## Pd2CrZrTe6 (R3)
ML-r2SCAN+rVV10 results
plasma frequency: 2.32 eV

## Gd2Cu2Tl (P4/mbm)
ML-r2SCAN results
plasma frequency: 3.57 eV

## Pt3Sn8 (No. 68)
ML-r2SCAN results
plasma frequency: 3.65 eV

## MoFeIr2 (No. 139)
ML-r2SCAN results
plasma frequency: 5.47 eV

## Pd3Al4Ge (R-3m)
ML-r2SCAN results
plasma frequency: 6.37 eV

## Ca5LaNb2Al32Au2 (P1)
ML-r2SCAN results
plasma frequency: 2.72 eV

## ZrY5Sn3 (No. 193)
ML-r2SCAN results
plasma frequency: 2.25 eV

## Rh5Hf2GeB2 (No. 127)
ML-r2SCAN results
plasma frequency: 3.70 eV

## PtIn6Sb2 (No. 189)
ML-r2SCAN+rVV10 results
plasma frequency: 4.90 eV

## MnSc6Co (No. 166)
ML-r2SCAN results
plasma frequency: 1.87 eV

## Y6PtTe3S2 (No. 12)
ML-r2SCAN+rVV10 results
plasma frequency: 2.19 eV

## Y6C2GeTl3 (No. 12)
ML-r2SCAN results
plasma frequency: 2.79 eV

## La3InAl3Sn2 (No. 123)
ML-r2SCAN results
plasma frequency: 3.52 eV

## BaCu4In6 (No. 187)
ML-r2SCAN results
plasma frequency: 4.96 eV

## SrCaIn4Fe4Pd4 (No. 160)
ML-r2SCAN results
plasma frequency: 3.34 eV

## Ba2Cu5Zn5 (No. 38)
ML-r2SCAN results
plasma frequency: 3.78 eV

## Zr4CSb2 (No. 139)
ML-r2SCAN+rVV10 results
plasma frequency: 3.16 eV

## Mg3Hg (No. 86)
ML-r2SCAN results
plasma frequency: 4.75 eV

## Cu4ZnAl3 (R3)
ML-r2SCAN, from the Fermi surface results
mean plasma frequency: 5.81 eV

## Ca2SbS (No. 166)
ML-r2SCAN+rVV10 results
plasma frequency: 3.78 eV

## Ba5Ni (No. 12)
ML-r2SCAN results
plasma frequency: 1.68 eV

## Hf4N (C2/m)
ML-r2SCAN, from the Fermi surface results
mean plasma frequency: 2.79 eV

## Eu3As4P2Pd6 (No. 166)
ML-r2SCAN results
plasma frequency: 2.85 eV

## ScMgCu (P-62m)
ML-r2SCAN results
plasma frequency: 3.92 eV

## Ba6Sr6As6Pt (No. 148)
ML-r2SCAN results
plasma frequency: 0.76 eV

## Ca4GaCo4Sn (P63/mmc)
ML-r2SCAN results
plasma frequency: 2.23 eV

## Zr5Al2CoIr4 (No. 97)
ML-r2SCAN results
plasma frequency: 2.35 eV

## AuTaCo (No. 70)
ML-r2SCAN results
plasma frequency: 2.39 eV

## Y6Ga2Al (P-62m)
ML-r2SCAN results
plasma frequency: 2.20 eV

## YMgRh2Si2 (No. 164)
ML-r2SCAN, from the Fermi surface results
mean plasma frequency: 5.08 eV

## PtAuSb4 (No. 14)
ML-r2SCAN results
plasma frequency: 3.83 eV

## Hf2NbInB4 (No. 151)
ML-r2SCAN results
plasma frequency: 3.33 eV